Estimated by a model fitted to DFT

| compound | functional | remark | work of separation W_sep [J/m2] |
|---|---|---|---|
| Pnma IrGe(001) on Fm-3m MgSe(100) | surrogate r2SCAN+rVV10 | this method failed a lab check: work of separation | 0.67 |